Machine-learning estimates, not calculations

## wurtzite GaN (P6<sub>3</sub>mc), N-As pair (N<sub>i</sub>–As<sub>Ga</sub>)
ML-HSE results
pairing energy (isolated defects minus complex) for neutral defects: 1.85 eV